ML-r2SCAN and HSE06 predicts that SrCaCu₂O₄ (Cmcm) has a static relative permittivity of 13.
ML-r2SCAN+rVV10 and HSE06 gives C₁₄H₁₆N₂O (P1̄) a static relative permittivity of 3.8.
ML-PBEsol+U predicts that Sr₂NiO₃ (Immm) has a static relative permittivity of 15.
ML-r2SCAN gives LaTaO4 (I41/amd) a static relative permittivity of 11.